According to ML-r²SCAN+rVV10, Cu3VS4 [P-43m] has a shear modulus of 28.7 GPa.
At the ML-HSE06 hybrid DFT level, Mn2As3Au10 [P21/m] shows a predicted band gap of 0.00 eV.
At the ML-r²SCAN+rVV10 level, amorphous Hf47Al37La16 oxide (remark: a learned potential made the glass) shows a density of 6.97 g/cm³.
According to ML-r²SCAN with HSE06 band edges, a ZrGa2 contact to Si(001) (remark: this method failed a lab check) has an electron barrier of 0.23 eV.
According to ML-r2SCAN meta-GGA, Ba2 Ga3 Ni1 Sn4 [P-4m2] has a predicted band gap of 0.00 eV.
At the ML-HSE06 hybrid DFT level, Se_{In} in In2 Se2 Te1 [I4_1md] (remark: further charges may be stable) shows a transition level above valence band (+1/0) of 0.60 eV.
At the ML-r2SCAN meta-GGA level, crystalline PtC on amorphous ZrO2 (remark: a learned potential made the glass) shows a unrelaxed work of separation of 1.94 J/m².
According to ML-r2SCAN meta-GGA, amorphous Ga29.8Sr10.9Ti1.3O58.1 (remark: a learned potential made the glass) has a formation energy of -2.51 eV/atom.
According to ML-r2SCAN meta-GGA, Al8 Hf6 Ta3 Ti3 W1 [Cmm2] has an energy of formation of -0.36 eV/atom.
According to an ML model of the study of adsorption in HSE06+D4 (starting from r²SCAN's structures), the (010) surface of Ca2CoC4 [Ibam] has an adsorption energy of NH3 by HSE06+D4 of -0.74 eV.
According to an ML model of a dielectric-dependent hybrid + spin-orbit coupling, the β-AlIn0.25Ga0.75O3/β-(In0.25Ga0.75)2O3 heterojunction, pseudomorphic on β-Al0.5Ga1.5O3(001) (remark: this method failed a lab check) has a hole barrier from the first layer into the second of -0.31 eV.
According to ML-r2SCAN meta-GGA, K3Na4Hf3Cd2O6F11 [P21/m] has a mean electron mass of 0.63 m_e.
According to ML-r2SCAN meta-GGA, a Ti3Be/a-SiO2 stack (remark: a learned potential made the glass) has a unrelaxed work of separation of 3.33 J/m².
At the ML-r²SCAN+rVV10 with HSE06 band edges level, a MoO2(100) (P4_2/mnm) contact on ZrGeTe4(010) (Cmc2_1) (remark: this method failed a lab check) shows an electron barrier of 0.80 eV.
According to ML-r²SCAN+rVV10 with HSE06 band edges, BaO(100) (Fm-3m) deposited on CuGaS2(110) (I-42d), lattice match 2 has a valence offset (film less substrate) of -0.31 eV.
At the ML-r2SCAN meta-GGA level, an isolated Ca impurity in silver [Fm-3m] shows a heat of solution from its element of -0.38 eV.